In contrast, Y4CuCl7 has an ML-estimated band gap of 1.92 eV.

Keep in mind that the ML-estimated Debye temperature θ_D of BaMnFeGe2 is 284 K.

For comparison, Ce0.91Fe3.9Os0.1Sb11.97 has an ML-estimated lattice component of the thermal conductivity of 1.28 W/(m K).

As for Ba2MgAsP, its ML-estimated fundamental gap is 1.29 electron-volts.

Re: ML-estimated highest Raman-active frequency of YIO
It's 515 wavenumbers.

The room-temperature ML-estimated band gap in Sc0.2Y0.8N is 1.67 electron volts.

The tabulated ML-estimated coefficient of linear thermal expansion of trigonal Rb3Na(TeO4)2 (P-3m1, #164) is 18 10⁻⁶/K.